Output of a DFT surrogate

ML-HSE06 with spin–orbit coupling run on In0.0625Al0.6875Ga0.25N/Mg0.25Cd0.25Zn0.5O on Cd0.1875Zn0.8125O(10−10) (remark: this method failed a lab check) finished: conduction band discontinuity ΔEc (positive if higher in Mg0.25Cd0.25Zn0.5O) = -0.94 eV
ML-r2SCAN+rVV10 with HSE06 band edges run on 1L PbI2 in contact with Fe (100) (remark: this method failed a lab check) finished: barrier height ΦBn = 0.39 eV
ML-r2SCAN with HSE06's shift run on amorphous Nb64Cu36 oxide (remark: a learned potential made the glass; this method failed a lab check) finished: estimated Tauc-plot optical bandgap = 3.89 eV
ML-r2SCAN run on amorphous SiO2/HfO2 stack with an oxide layer whose cations are 75% molybdenum and 25% germanium (remark: a learned potential made the glass; this method failed a lab check; the HfO2 is largely crystalline) finished: Vth shift = -0.200 V